Machine-learning estimates (not simulated directly).

[ML-GGA-PBEsol] DyEr6S8 (Cmmm): electrical resistivity at 300 K = 21 μΩ cm